InGaP$_{2}$(001) covered by V$_{4}$As$_{3}$ by ML-r2SCAN with HSE06 band edges (remark: this method failed a lab check) → electron barrier 0.90 eV
AlGaN$_{2}$(10$\bar{1}$0) covered by ZrH by ML-r2SCAN with HSE06 band edges (remark: this method failed a lab check) → electron barrier 1.46 eV
GaN(10$\bar{1}$0) covered by ScP by ML-r2SCAN with HSE06 band edges (remark: this method failed a lab check) → electron barrier 1.04 eV
RuO2 on β-Ga2O3(001) by ML-r2SCAN with HSE06 band edges (remark: this method failed a lab check) → electron barrier 1.64 eV
Si(001) covered by BeCu, with Li segregation by ML-r2SCAN with HSE06 band edges (remark: this method failed a lab check) → electron barrier 0.41 eV
AlGaN$_{2}$(0001) covered by NbPt$_{2}$ by ML-r2SCAN with HSE06 band edges (remark: this method failed a lab check) → electron barrier 1.83 eV
Si(001) covered by RuB$_{2}$ by ML-r2SCAN with HSE06 band edges (remark: this method failed a lab check) → electron barrier 0.56 eV
Tb on AlGaN2(0001) by ML-r2SCAN with HSE06 band edges (remark: this method failed a lab check; 4f levels left out) → electron barrier 1.03 eV
diamond(111) covered by V$_{3}$Pd by ML-r2SCAN with HSE06 band edges (remark: this method failed a lab check) → electron barrier 3.80 eV
Be2Fe on Ge(111) by ML-r2SCAN with HSE06 band edges (remark: this method failed a lab check) → electron barrier 0.57 eV
Ga$_{2}$AsP(110) covered by Mo$_{2}$C by ML-r2SCAN with HSE06 band edges (remark: this method failed a lab check) → electron barrier 0.88 eV
InAs(110) covered by LuB$_{2}$ by ML-r2SCAN with HSE06 band edges (remark: this method failed a lab check) → electron barrier -0.46 eV
4H-SiC(0001) covered by ErGa$_{3}$ by ML-r2SCAN with HSE06 band edges (remark: this method failed a lab check; 4f levels left out) → electron barrier 1.26 eV
AlGaSb$_{2}$(001) covered by ScB$_{12}$ by ML-r2SCAN with HSE06 band edges (remark: this method failed a lab check) → electron barrier 0.43 eV
3C-SiC(110) covered by ScB$_{2}$ by ML-r2SCAN with HSE06 band edges (remark: this method failed a lab check) → electron barrier 0.65 eV
MgLa on InGaAs2(001) by ML-r2SCAN with HSE06 band edges (remark: this method failed a lab check) → electron barrier -0.39 eV